# Machine-learning estimates for real and hypothetical materials (not simulated directly)

compound	symmetry	method	plasma frequency [eV]
Zr9Al10Sn4Pd8Pt3	Imm2	ML-DFT (r2SCAN)	1.79